Estimates from a network trained on simulations for real and hypothetical materials.

Ni$_{2}$IrO$_{4}$ (112) in Immm, No. 71 by ML-r2SCAN+U+rVV10 → surface energy γ 1.77 J m-2